# Machine-learning estimates

NaClF4 [I4/mcm] by ML-r²SCAN -> K/μ 2.11
Sr5NiFe4O10 [Fmmm] by ML-r²SCAN+U shifted to the HSE06 gap -> index of refraction for c-polarized light (589 nm) 2.23
PbLa2Te4 [I-42d] by ML-r²SCAN+rVV10 and r²SCAN -> e⁻ polaron binding energy 12 meV
Cu3Zn2AsO6 [R-3c], evaluated at temperature T = 300 K by ML-r²SCAN -> median phonon group velocity (heat-carrying modes) 3.05 km/s
dicesium selenide (Cs2Se) [Fm-3m], evaluated at temperature T = 300 K by ML-r²SCAN+rVV10 -> heat-carrier mean free path (median) 11.8 nm
Sc4MgAg5 [P4/mmm] by ML-r²SCAN -> transverse contraction ratio 0.325
In0.3125Ga0.6875As0.375P0.625/Al0.9375Ga0.0625As on GaAs(001) by ML-HSE06+SOC -> estimated bandgap of In0.3125Ga0.6875As0.375P0.625 1.60 eV
Ba6Sr4Mg3In19Ni [P4mm] by ML-r²SCAN -> v_t 1.92 km/s
Y3SiNi2Se2S2 [P1] by ML-r²SCAN+rVV10 -> incompressibility K 85 GPa
MnAlNiF7 [P-3m1] by ML-r²SCAN+U and HSE06 -> sum of IR intensities 2924 km/mol
LiBaGaF6 [P312] by ML-r²SCAN -> bandgap pressure coefficient α_P 71 meV/GPa
Li2ThF6 [P321], (10-11) surface by ML-r²SCAN -> estimated E_gap at the surface 6.77 eV